Si2As2O7 [P3]
functional: ML-r2SCAN shifted to the HSE06 gap
long-wavelength birefringence: 0.054

LiNa2RbH4 [No. 144]
functional: ML-r2SCAN shifted to the HSE06 gap
long-wavelength birefringence: 0.0053

CuLiF5 [Immm]
functional: ML-r2SCAN shifted to the HSE06 gap
long-wavelength birefringence: 0.83

WInAcO6 [No. 149]
functional: ML-r2SCAN shifted to the HSE06 gap
long-wavelength birefringence: 0.041

Rb3NbTe2S2 [Fmm2]
functional: ML-r2SCAN+rVV10 shifted to the HSE06 gap
long-wavelength birefringence: 0.138

KCeHgSe3 [Cmcm]
functional: ML-r2SCAN+rVV10 shifted to the HSE06 gap
long-wavelength birefringence: 0.135

C22H24N2O6Mo [P1]
functional: ML-r2SCAN+rVV10 shifted to the HSE06 gap
long-wavelength birefringence: 0.178

C13H18ClTaO2S [No. 2]
functional: ML-r2SCAN+rVV10 shifted to the HSE06 gap
long-wavelength birefringence: 0.175